# ML estimates for possibly hypothetical materials (not first-principles results)

ML-r2SCAN+rVV10 gives orthorhombic Ra$_2$ZnSb$_2$ (Ibam) a hole mass of 0.55 m_e.
ML-r2SCAN+rVV10 predicts that monoclinic CuNiCoSnS$_4$ (Pc) has a hole mass of 1.91 m_e.